film of VPt2 on InGaP2(001)
functional: ML-r²SCAN with HSE06 band edges
remark: this method failed a lab check
electron injection barrier: 0.85 eV

film of Ru2B3 on Si(111)
functional: ML-r²SCAN with HSE06 band edges
remark: this method failed a lab check
electron injection barrier: 0.56 eV

film of YAs on AlGaN2(10-10)
functional: ML-r²SCAN with HSE06 band edges
remark: this method failed a lab check
electron injection barrier: 1.91 eV

film of Ti3Cu4 on ZnS(110)
functional: ML-r²SCAN with HSE06 band edges
remark: this method failed a lab check
electron injection barrier: 1.07 eV

film of TaIr on Ge(110)
functional: ML-r²SCAN with HSE06 band edges
remark: this method failed a lab check
electron injection barrier: 0.53 eV

ScSn2 on GaN(000-1)
functional: ML-r²SCAN with HSE06 band edges
remark: this method failed a lab check
electron injection barrier: 0.44 eV

film of Ag3In on ZnO(0001)
functional: ML-r²SCAN with HSE06 band edges
remark: this method failed a lab check
electron injection barrier: -0.16 eV

film of Ti3Ga on AlGaN2(0001)
functional: ML-r²SCAN with HSE06 band edges
remark: this method failed a lab check
electron injection barrier: 1.12 eV

film of PdBi2 on In2AsP(001)
functional: ML-r²SCAN with HSE06 band edges
remark: this method failed a lab check
electron injection barrier: 0.04 eV

film of W on diamond(100)
functional: ML-r²SCAN with HSE06 band edges
remark: this method failed a lab check
electron injection barrier: 4.18 eV

Ru on AlGaN2(000-1)
functional: ML-r²SCAN with HSE06 band edges
remark: this method failed a lab check
electron injection barrier: 2.15 eV

film of HfPd3 on Si(110), with interfacial Y
functional: ML-r²SCAN with HSE06 band edges
remark: this method failed a lab check
electron injection barrier: 0.49 eV

LaH2 on GaSb(110)
functional: ML-r²SCAN with HSE06 band edges
remark: this method failed a lab check
electron injection barrier: 0.21 eV

film of V2Ga5 on CdS(0001)
functional: ML-r²SCAN with HSE06 band edges
remark: this method failed a lab check
electron injection barrier: 0.13 eV

film of YSn3 on diamond(100)
functional: ML-r²SCAN with HSE06 band edges
remark: this method failed a lab check
electron injection barrier: 4.45 eV

film of LaNi3 on GaP(110)
functional: ML-r²SCAN with HSE06 band edges
remark: this method failed a lab check
electron injection barrier: 1.17 eV

Hf2Pd on GaN(10-10)
functional: ML-r²SCAN with HSE06 band edges
remark: this method failed a lab check
electron injection barrier: 0.63 eV

film of YS on Si(110)
functional: ML-r²SCAN with HSE06 band edges
remark: this method failed a lab check
electron injection barrier: 0.73 eV

NbPtSi on AlN(0001)
functional: ML-r²SCAN with HSE06 band edges
remark: this method failed a lab check
electron injection barrier: 2.89 eV

ScH2 on Si(001)
functional: ML-r²SCAN with HSE06 band edges
remark: this method failed a lab check
electron injection barrier: 0.12 eV

film of Nb2AlC on BeTe(110)
functional: ML-r²SCAN with HSE06 band edges
remark: this method failed a lab check
electron injection barrier: 1.61 eV

film of ZrRu2 on AlP(001)
functional: ML-r²SCAN with HSE06 band edges
remark: this method failed a lab check
electron injection barrier: 0.52 eV

film of PdCoO2 on 3C-SiC(110)
functional: ML-r²SCAN with HSE06 band edges
remark: this method failed a lab check
electron injection barrier: 0.38 eV

film of V on Ge(111)
functional: ML-r²SCAN with HSE06 band edges
remark: this method failed a lab check
electron injection barrier: 0.59 eV

film of YGa on diamond(111)
functional: ML-r²SCAN with HSE06 band edges
remark: this method failed a lab check
electron injection barrier: 3.99 eV

film of Nb3Rh on AlN(10-10)
functional: ML-r²SCAN with HSE06 band edges
remark: this method failed a lab check
electron injection barrier: 2.63 eV

NbPtSi on InP(110)
functional: ML-r²SCAN with HSE06 band edges
remark: this method failed a lab check
electron injection barrier: 0.34 eV

film of Ti5Si3 on β-Ga2O3(100)
functional: ML-r²SCAN with HSE06 band edges
remark: this method failed a lab check
electron injection barrier: 0.14 eV

Lu on Si(001)
functional: ML-r²SCAN with HSE06 band edges
remark: this method failed a lab check
electron injection barrier: 0.05 eV

film of YPt3 on CdTe(001)
functional: ML-r²SCAN with HSE06 band edges
remark: this method failed a lab check
electron injection barrier: 0.31 eV

VPd3 on AlGaN2(000-1)
functional: ML-r²SCAN with HSE06 band edges
remark: this method failed a lab check
electron injection barrier: 2.38 eV

Pd on Ge(111)
functional: ML-r²SCAN with HSE06 band edges
remark: this method failed a lab check
electron injection barrier: 0.65 eV